| Formula | Functional | Result |
|---|---|---|
| F-43m YPtSb(110) on C2/c SrAl4O7(001) | ML-r2SCAN+rVV10 with HSE06 band edges | valence-band offset (YPtSb minus SrAl₄O₇) 4.12 eV |
| Pnma AlO2H(100) on Fd-3m CoAl2O4(111) | ML-r2SCAN+rVV10 with HSE06 band edges | valence-band offset (AlO₂H minus CoAl₂O₄) -2.26 eV |